# Estimates from a network trained on simulations for possibly hypothetical materials

monoclinic Cs2Cu2NpTe4 in C2/m by ML-r²SCAN -> widest phononic band gap 10 cm-1
monoclinic BaAl4Se7 in Pc by ML-r2SCAN+rVV10 -> widest phononic band gap 62 cm-1